Estimates, from a fitted model

For each compound: ML-estimated coefficient of linear thermal expansion [10⁻⁶/K]; ML-estimated hardness [GPa]; ML-estimated thermal conductivity [W/(m K)]; ML-estimated formation enthalpy [eV per atom]
trigonal Na$_{2}$F (space group P$\bar{3}$m1, trigonal): 43.7, 0.70, 67, -1.91
Sc4AuSe3.6S0.4: 13.5, 3.45, 6.6, -1.61
Sn0.9Pb0.1Cl2 (space group Pnma): 26.1, 0.471, 0.65, -1.11
selenium hexafluoride: 35.3, 0.95, 1.5, -1.62
Pd$_{2}$P: 14.2, 3.30, 15, -0.52
Ga$_{2}$SrGeTe$_{6}$: 15.1, 2.39, 0.64, -0.64
monoclinic Al$_{2}$PbGe$_{2}$O$_{8}$ (space group C2/c, monoclinic): 3.2, 6.1, 2.2, -2.42
Ti$_{2}$La$_{2}$AsSe$_{3}$: 14.1, 3.66, 1.9, -1.65
monoclinic ZrPS$_{4}$F (space group C2/c, monoclinic): 14.1, 2.33, 1.9, -1.38
Eu2Mn2O7: 7.7, 13.3, 4.0, -2.69
MgSrC$_{2}$O$_{6}$: 15.6, 3.76, 3.1, -2.43
SrAsH5O6: 18.2, 1.82, 1.2, -1.57
BeGa$_{2}$O$_{4}$: 7.6, 15.4, 13, -2.52
Ba$_{3}$Se$_{4}$: 15.8, 1.68, 0.8, -1.98
Zr6P2B: 8.7, 12.5, 20, -1.07
RbBaLiP2O7: 21.2, 3.18, 1.2, -2.86
CeCS$_{3}$F: 14.4, 2.57, 1.5, -1.66
Mn$_{12}$Cu$_{7}$Sb$_{12}$: 14.8, 3.07, 10, -0.13
Ca$_{2}$Rb$_{2}$O$_{3}$: 17.7, 2.59, 2.0, -2.37
(CH$_{4}$)$_{2}$WCl$_{6}$: 30.2, 1.14, 1.5, -0.49
B2Mo(BaO2)6: 14.0, 4.56, 1.3, -2.94
NiGaBiO$_{4}$: 9.2, 5.9, 2.5, -1.59
Tc$_{2}$Ca$_{2}$O$_{7}$: 10.5, 8.9, 3.6, -2.33
Sn$_{2}$MnO$_{5}$: 7.1, 6.6, 7.1, -1.97
CsNb5Fe2O16: 5.7, 7.6, 2.1, -2.60
YMg2Ag2P3: 13.8, 3.58, 4.6, -0.74
Au$_{13}$Er: 15.0, 1.78, 66, -0.17
Cu$_{12}$Er$_{4}$S$_{13}$: 12.2, 2.62, 1.3, -1.03
Ba1.97Sr0.03AsN3: 12.6, 4.86, 2.7, -0.73
Zr$_{0.05}$Ti$_{0.95}$: 8.6, 2.35, 17, -0.04
As$_{3}$Ca$_{2}$: 15.0, 3.79, 2.0, -0.96
C$_{6}$N: 8.2, 33.2, 76, 0.15